Estimates from a network trained on simulations (not first-principles results).

With ML-r2SCAN with HSE06 band edges, we obtain for a Sc-on-Ca antisite (Sc_Ca) in Ca6ScN5 (P63/mcm, #193) (remark: further charges may be stable) a (0/+) donor level above the valence band of 1.81 eV. With ML-r²SCAN, we obtain for Pt as a dilute alloying solute in Cr (elemental chromium) (Im-3m, #229) an enthalpy of solution from the pure element of -0.20 eV. With ML-HSE, we obtain for Y on Pr's site in Pr2(HPO3)3·H2O (P21/c) (remark: further charges may be stable; 4f levels left out) an acceptor ionization energy (−/0) of 6.46 eV. Calculations on a single C ↔ Ca site swap in Ca2C3 (C2/m, #12) (charge: 0) with ML-r²SCAN yield a formation energy of a pair of neighbouring anti-site defects of 7.24 eV. Calculations on SrIr4Ge6 (I-42m, #121) with ML-r²SCAN yield a G-modulus of 79 GPa. Calculations on SiV2Cl6 (P312, #149) with ML-r2SCAN+rVV10 yield a G-modulus of 10.5 GPa. Calculations on a wurtz-stannite Cu2HgSiS4(110) slab (from the bulk band edges) with ML-r²SCAN yield a valence band maximum below the vacuum level of 4.98 eV. Calculations on Li3Ca3Al9P8N4 (P-1, #2) with ML-r²SCAN yield a static dielectric constant κ of 14.9. Calculations on ScIn3/6H-SiC(0001) with ML-r2SCAN with HSE06 band edges (remark: this method failed a lab check) yield an electron injection barrier of 0.97 eV. Calculations on K3Ta5Ti3O15 (C2/m, #12) with ML-GGA-PBEsol yield a formation energy of -2.66 eV per atom. Calculations on Te60Ge21Si19 glass with ML-r2SCAN+rVV10 (remark: a learned potential made the glass) yield a ΔE_form of 0.05 eV per atom. With ML-HSE06 + SOC, we obtain for the Hg0.3125Zn0.6875S0.75Se0.25/Ge0.875Sn0.125 heterojunction, strained to GaAs (001) (remark: this method failed a lab check) a VBO (Hg0.3125Zn0.6875S0.75Se0.25 − Ge0.875Sn0.125) of -1.69 eV. Calculations on Al0.5Ga0.5Sb/In0.6875Ga0.3125As0.6875Sb0.3125 on In0.375Al0.625Sb(001) with ML-HSE06 + SOC (remark: this method failed a lab check) yield a VBO (Al0.5Ga0.5Sb − In0.6875Ga0.3125As0.6875Sb0.3125) of 0.01 eV. With ML-r²SCAN, we obtain for Sc3Fe4O12 (Im-3m, #229) a G-modulus of 80 GPa. Calculations on a substitutional Ni impurity at the Cu site (Ni_Cu) in Cu2Al2SeS3 (C2, #5) with ML-DD-RSH-CAM (remark: further charges may be stable) yield an acceptor ionization energy (−/0) of 3.47 eV. Calculations on Li2STe3 (Cmc21, #36) with ML-HSE yield an estimated band gap E_g of 1.12 eV.